| Crystal | Symmetry | Functional | Result |
|---|---|---|---|
| trigonal KCdMg$_{2}$B$_{2}$O$_{6}$F | P$\bar{3}$1c | ML-HSE06 | electronic polarizability 12.5 Å³ per formula unit |
| monoclinic CuBiTeO$_{6}$ | Pc | ML-r²SCAN | CIE 1976 lightness 50.3 |